Machine-learning estimates, not calculations

[surrogate r2SCAN+rVV10] Cu (111) deposited on SiO2 (100) (rutile type) (remark: this method failed a lab check: a work of adhesion's change between two substrates): separation work = 0.4 J/m^2
[surrogate r2SCAN+rVV10] Pt (001) deposited on Ta-ended ε-Fe2N-structured Ta2N (10−11) (remark: this method has passed no lab check, and failed one on pairs that react): separation work = 6.1 J/m^2
[surrogate r2SCAN+rVV10] Hf (10-10) on a hexagonal GaN (11-20) substrate (remark: this method failed a lab check: work of separation): ideal work of separation (W_sep) = 3.3 J/m^2
[surrogate r2SCAN+rVV10] Pm-3m YPt3(111) on R-3c Fe2O3(0001) (remark: this method failed a lab check: work of separation): ideal work of separation (W_sep) = 2.4 J/m^2
[surrogate r2SCAN+rVV10] Pm-3m PrB6(111) on Pm-3m TmAu(111): ideal work of separation (W_sep) = 2.1 J/m^2
[surrogate r2SCAN+rVV10] FeAl3Si2 (001) on a TiB (001) substrate: ideal work of separation (W_sep) = 4.1 J/m^2
[surrogate r2SCAN+rVV10] Ta2Te3 (20-1) on an AlB2-type YSi2 (10-11) substrate: ideal work of separation (W_sep) = 0.5 J/m^2
[surrogate r2SCAN+rVV10] NbRu (111) on a Ni3Sn4 (100) substrate: ideal work of separation (W_sep) = 4 J/m^2
[surrogate r2SCAN+rVV10] Zr (10-11) on a ZnSe (110) substrate (remark: this method failed a lab check: work of separation): ideal work of separation (W_sep) = 2.2 J/m^2
[surrogate r2SCAN+rVV10] Ti2O3 (11-20) on a Ti2O (10-10) substrate: ideal work of separation (W_sep) = 3.5 J/m^2
[surrogate r2SCAN+rVV10] YSi (001) on a hexagonal GaN (10-10) substrate (remark: this method failed a lab check: work of separation): ideal work of separation (W_sep) = 2.5 J/m^2
[surrogate r2SCAN+rVV10] Pb (111) deposited on TiAl-ended antiperovskite-structured Ti3AlC (111) (remark: this method has passed no lab check, and failed one on pairs that react): separation work = 2.2 J/m^2